A fitted model's guesses for materials that may not exist:

Within ML-RPBE, the (110) surface of Hf2CrPd9 [P4/mmm] is found to have a DFT-RPBE adsorption energy E_ads of H of -0.46 eV.
Within ML-hybrid DFT (HSE06), Ca1 Ge1 S3 [Pnma, No. 62] is found to have a high-frequency relative permittivity of 5.96.
PtIn6Al2O8 [Fm-3m] (at 300 K) was studied in ML-DFT (r2SCAN), where its isotope-pure lattice thermal conductivity (LTC) equals 10.1 W/m-K.
Hf4 N3 Zn1 [Pm-3m, No. 221] was studied in ML-PBEsol+SOC, where its electron-phonon resistivity at 300 K equals 30.1 uOhm cm.